crystal	symmetry	case	method	remark	result
Ne2HfSnIr	P-1	-	ML-r2SCAN meta-GGA	without LO-TO splitting	highest Γ-point phonon frequency 341 cm⁻¹
Cu2SiS3	Cc	P on Si's site	ML-HSE06 hybrid DFT	further charges may be stable	(+/0) defect level above the top of the valence band 0.7 eV
monolayer WSSe (S side down) on Zn(0001)	-	-	ML-r²SCAN+rVV10 with HSE06 band edges	this method failed a lab check	n-type Schottky barrier 0.4 eV
tetragonal BaSrCaH2S2	I4mm, #107	-	ML-r²SCAN, quasi-harmonic to first order	-	average linear CTE at 300 K (r2SCAN) 17 ×10⁻⁶ K⁻¹